Estimates, from a fitted model

For each compound: ML-estimated Debye θ [kelvin]; ML-estimated thermal conductivity [W/(m K)]; ML-estimated shear modulus [gigapascals]; ML-estimated bulk modulus [GPa]; ML-estimated average atomic volume [Å³ per atom]
Ba3YbSb7Pt6Au, 201 3.92 31.8 93 24
La2Rh15.5Zr1.5, 318 18.3 77 179 16.5
Si0.95Ir0.05, 530 24.8 62 104 18.0
NdTi6In6, 318 10.2 53 92 20
Mo0.95W0.05C, 762 83 248 357 10.3
RhBrO, 217 9.5 23.1 36.4 18.2
AuInTe2, 155 2.05 16.4 41.9 32
AlAs2W5, 345 11.6 102 254 15.3
Al8Re2Ni4BRu, 460 16.7 96 187 12.9
COsSb2, 279 12.5 63 137 18.2
Tb2Mg3Cu9As7, 277 4.99 39.3 85 16.6
CaDy2CuO5, 417 2.51 66 137 12.8
H4PtSe2, 167 1.90 8.4 16.7 14.9
DyAlIr, 242 15.0 42.8 130 18.9
PrPt0.39Si1.61, 349 10.5 57 101 21
Co1.66Fe0.34CrGa, 394 6.8 72 183 12.1
Ba6Pr2Mn9As8O14, 292 2.09 41.8 72 17.6
SrEu2As2, 225 2.01 28.1 43.8 31
LiSmMo3O8, 467 3.82 72 150 11.6
Pt0.78Sn0.22, 235 11.9 66 228 15.9
LuPt2Sb, 208 19.8 45.4 152 19.3
In3Se4, 178 3.66 15.5 39.4 26
Nb10Ge6C, 437 12.1 104 194 16.0
Cs0.03Rb0.97, 54.6 44.6 0.76 2.41 91
Rb2TeW2O10, 298 1.56 36.1 67 15.5
Ca0.13Sr0.87Cu3P, 302 27.6 42.9 80 16.7
ZrFe2O4, 444 3.20 51 146 11.6
ZrGa4Ru2, 354 7.9 72 160 15.4
RbH7(MnO3)2, 358 1.58 17.8 32.3 10.1
LaCoAl [I41md], 256 5.4 27.3 65 21
Ti2Se2P [R-3m], 285 9.1 30.0 47.0 19.0
Te2SiMo5, 276 9.5 61 130 17.7